Rough figures, taken from calculations and perturbed at random

At the approximate HSE06 level, N occupying one O site in the first coordination shell of a vacant O site in Si2N2O [Cmc21] shows a E(0/-1) − E_VBM of 2 eV.